Surrogate-model predictions

CuAl (10-1) [C2/m]/Al2Ge2O7 (100) [C2/c] junction | estimated r²SCAN+rVV10 (remark: this method failed a lab check: work of separation) | work of separation 1.9 J m-2